Estimated by a model fitted to DFT

Compound	Space group	System	Method	Result
Al2O3	C2/m	+3 state of diffusing Sc interstitials, θ-phase	ML-HSE06	activation energy for migration 1.11 eV
zinc-blende GaSb	-	Ga-site Ba with an adjacent Ga vacancy with charge +2	surrogate r2SCAN	migration energy 2.07 eV